Machine-learning estimates, not calculations

ML-predicted r2SCAN+rVV10 predicts that P63/mmc Cd(10-10) deposited on P-3m1 BaMg2Sb2(10-11) (remark: this method failed a lab check: work of separation) has a work of separation of 0.71 J/m².

ML-predicted r2SCAN+rVV10 predicts that P4/mmm PdHg(101) deposited on Pnma PbBr2(001) (remark: this method failed a lab check: work of separation) has a work of separation of 0.52 J/m².

ML-predicted r2SCAN+rVV10 gives P63/mmc Tm(0001) deposited on P-421c Pd4S(001) a work of separation of 4.59 J/m².

ML-predicted r2SCAN+rVV10 predicts that Fd-3m C(111) deposited on P-3m1 BaMg2As2(10-11) has a work of separation of 1.3 J/m².

ML-predicted r2SCAN+rVV10 predicts that R3m NiS(02-21) deposited on I41/a BaWO4(001) (remark: this method failed a lab check: work of separation) has a work of separation of 0.44 J/m².

ML-predicted r2SCAN+rVV10 gives Pm-3m ScRh3(100) deposited on Fm-3m LaMg3(110) a work of separation of 3.9 J/m².

ML-predicted r2SCAN+rVV10 predicts that Fm-3m GeTe(100) on P4/nmm BiOCl(001) has a work of separation of 0.24 J/m².

ML-predicted r2SCAN+rVV10 predicts that P63/mmc MnAs(10-11) deposited on Pmc21 AlInN2(110) [wurtzite (10-10)] (remark: this method failed a lab check: work of separation) has a work of separation of 1.61 J/m².

ML-predicted r2SCAN+rVV10 gives Cmcm BaPd(111) on P6/mmm TaB2(0001) a work of separation of 2.41 J/m².

ML-predicted r2SCAN+rVV10 gives P-3m1 Sb2Te(0001) deposited on R-3m Ba3As2O8(0001) (remark: this method failed a lab check: work of separation) a work of separation of 0.22 J/m².

ML-predicted r2SCAN+rVV10 gives P63/mmc Co(10-10) deposited on C2/m CuNbO3(110) (remark: this method failed a lab check: work of separation) a work of separation of 1.52 J/m².

ML-predicted r2SCAN+rVV10 gives I4/mcm BaTe2(112) deposited on I-42m Ag2BaGeS4(001) a work of separation of 0.57 J/m².

ML-predicted r2SCAN+rVV10 gives Fm-3m NaCl(110) on Ima2 Sr2In2O5(100) a work of separation of 0.68 J/m².

ML-predicted r2SCAN+rVV10 gives Fm-3m Pt(111) deposited on Cmcm ZrGe2(010) a work of separation of 4.14 J/m².

ML-predicted r2SCAN+rVV10 gives P63/mcm Hf5Ge3(10-10) on I4/mcm V5Si3(110) a work of separation of 4.22 J/m².

ML-predicted r2SCAN+rVV10 predicts that P-3m1 HfS2(0001) deposited on P21/m ZrS3(001) has a work of separation of 0.26 J/m².

ML-predicted r2SCAN+rVV10 gives Pnma Sr3SiO(100) deposited on Fm-3m KH(110) a work of separation of 0.55 J/m².

ML-predicted r2SCAN+rVV10 gives Cmcm ZrSi2(021) deposited on R3m BaTiO3(11-20) (remark: this method failed a lab check: work of separation) a work of separation of 1.17 J/m².

ML-predicted r2SCAN+rVV10 gives Pnma SrNbO3(010) deposited on P21/m HfTe3(001) a work of separation of 1.47 J/m².

ML-predicted r2SCAN+rVV10 gives Pm-3m NbIr3(110) on Pm-3m HoRh(110) a work of separation of 4.31 J/m².

ML-predicted r2SCAN+rVV10 gives Fm-3m Rh(110) deposited on P4132 Mo3Al2C(110) a work of separation of 5.52 J/m².

ML-predicted r2SCAN+rVV10 gives P63/mmc NbSe2(0001) deposited on Fm-3m Cu(110) a work of separation of 1.59 J/m².

ML-predicted r2SCAN+rVV10 predicts that P21/m MoTe2(001) on C2/m Ni3Sn4(20-1) has a work of separation of 0.7 J/m².

ML-predicted r2SCAN+rVV10 gives Pnma MoGe2(001) on Fm-3m Li2Se(110) (remark: this method failed a lab check: work of separation) a work of separation of 0.87 J/m².